Surrogate-model predictions

With surrogate HSE06 hybrid DFT, we obtain for B_Mg-Fe_Mg in periclase (MgO) an E_b (Fermi energy at the conduction band edge, isolated defects minus complex) of 1.2 eV.

Calculations on Hf substituting for In paired with a vanadium interstitial in cubic In2O3 with surrogate HSE06 hybrid DFT yield an E_b ((Hf_In–vanadium_i)•••• from Hf_In• + vanadium_i•••, isolated defects minus complex) of -1.07 eV.

With ML-estimated HSE06 hybrid DFT, we obtain for P_C-Ti_C in C in Fd-3m, cubic (remark: shallow levels aren't counted) a donor ionization energy (0/+) of 1.74 eV.

With estimated HSE06 hybrid DFT, we obtain for Ag_Al-Zn_Al in wurtzite AlN an E_b ((Ag_Al–Zn_Al)× from Ag_Al× + Zn_Al×, isolated defects minus complex) of 0.33 eV.

With estimated r2SCAN meta-GGA, we obtain for vacancy-assisted diffusion of substitutional Bi on Si sites in SiC in F-43m, cubic (3C, q=+3) a migration barrier of 6.7 eV.

With ML-HSE06 hybrid DFT, we obtain for Mn_Ga-Ni_i in hexagonal GaN an E_b ((Mn_Ga–Ni_i)• from Mn_Ga× + Ni_i•, isolated defects minus complex) of 0.91 eV.

Calculations on Li migration by the vacancy mechanism in Sc2O3 in Ia-3 (bixbyite, on Sc's site, paired with a vacancy of Sc, charge -5) with ML-estimated r2SCAN meta-GGA yield a migration barrier of 1.81 eV.

With ML-predicted HSE06 hybrid DFT, we obtain for Y_Al-Cr_i in theta-Al2O3 an E_b ((Y_Al–Cr_i)• from Y_Al× + Cr_i•, isolated defects minus complex) of 0.2 eV.

With ML-HSE06 hybrid DFT, we obtain for F on S's site next to a vacancy of S in 2H-WS2 in P63/mmc an E_b ((F_S–Va_S)• from F_S• + Va_S×, isolated defects minus complex) of 0.08 eV.

With ML-predicted HSE06 hybrid DFT, we obtain for interstitial Pd (Pd_i) diffusion in Si in Fd-3m, cubic (diamond-cubic, q=+1) a migration barrier of 0.31 eV.

Calculations on Mg_In-Sn_Ga in InGaZnO4 in P2/m, monoclinic (ordered alloy) with ML-predicted HSE06 hybrid DFT yield an E_b (neutral defects, isolated defects minus complex) of 2.87 eV.

Calculations on Fe_Zn-Ti_Zn in zinc-blende ZnSe in F-43m, cubic with estimated HSE06 hybrid DFT yield an E_b ((Fe_Zn–Ti_Zn)• from Fe_Zn× + Ti_Zn•, isolated defects minus complex) of 0.17 eV.